MgTe₄Zn₃ (P-4m2, no. 115), temperature: 300 K by ML-r²SCAN+rVV10 => isotopically pure lattice thermal conductivity 13 W/m-K